Estimates, from a fitted model

Columns: ML-estimated lattice parameter a [nm]; ML-estimated atomic volume Ω [Å³]; ML-estimated coefficient of linear thermal expansion [10⁻⁶/K]; ML-estimated formation enthalpy [eV/atom]
I4/mmm SmIr2Ge2, 0.417 17.61 10.1 -0.8
hexagonal Br1 H4 N1 O6 P4 (P6/mmm, hexagonal), 0.74 13.41 24.5 -1.4
tetragonal Ge1 Pt5 Sn1 (P4/mmm, tetragonal), 0.396 15.83 11.0 -0.43
cubic Nb2.31Pt1.69 (Pm-3n, cubic), 0.66 16.54 7.9 -0.52
tetragonal Co1 Dy1 O1 (I4/mmm, tetragonal), 0.419 14.16 10.5 -2.0
Ia-3d Na3In3V2F12, 1.08 15.28 21.7 -2.8
tetragonal Rb1.62Cs0.38NiO2 (I4/mmm, tetragonal), 0.461 23.7 26.5 -1.3
tetragonal Gd0.68Tm0.32VO4 (I4_1/amd, tetragonal), 0.72 13.54 4.7 -3.2
trigonal Al1 Ca1 Ge1 H1 (P3m1, trigonal), 0.411 18.09 15.5 -0.50
tetragonal Fe2 I7 Sr1 Y2 (I4/mmm, tetragonal), 0.94 34.9 21.8 -1.2
Fm-3m Pt26Al13Pd11, 0.508 14.40 11.0 -0.72
Pn-3m SmSr2Ga3O8, 0.91 14.84 8.2 -2.9
tetragonal Ca1.34Sm0.66CoO4 (I4/mmm, tetragonal), 0.393 12.06 11.5 -2.6
tetragonal Dy1 Ge2 Mn4 (P4_2/mnm, tetragonal), 0.65 15.69 15.6 -0.40
cubic Cu0.01Cd0.99Cr2Se4 (Fd-3m, cubic), 1.11 22.1 7.6 -0.73
rhombohedral NaBe2BO3F1.2H0.8 (R32, rhombohedral), 0.71 10.19 16.3 -2.7